Formula; Theory; Remark; Electron barrier from the first layer into the second [eV]
Al0.875Ga0.125As/MgS0.8125Se0.1875 heterostructure, pseudomorphic on GaAs(001); ML-HSE06 + SOC; this method failed a lab check; 0.11